# Output of a DFT surrogate for possibly hypothetical materials (not first-principles results)

[ML-r2SCAN+rVV10] monolayer PdSe2 on Cu(110): unrelaxed work of separation W_sep = 1.9 J/m^2